Estimates from a network trained on simulations for possibly hypothetical materials (not first-principles results).

When Si$_{0.7}$B$_{0.22}$Sr$_{0.08}$O$_{1.81}$ glass is calculated with ML-r²SCAN with HSE06's shift (remark: a learned potential made the glass; this method failed a lab check), the estimated optical gap E$_{opt}$ from Tauc extrapolation is 7.27 eV.

When Ge$_{0.11}$As$_{0.05}$Sb$_{0.16}$S$_{0.68}$ glass is calculated with ML-r²SCAN with HSE06's shift (remark: a learned potential made the glass; this method failed a lab check), the estimated optical gap E$_{opt}$ from Tauc extrapolation is 2.19 eV.